Estimates for ideal, clean interfaces

Crystal, Method, Remark, Work of separation [J/m²]
P63/mmc Ta2GaC(0001) on P42/mnm ZnF2(101), estimated r2SCAN+rVV10, this method failed a lab check: work of separation, 1.84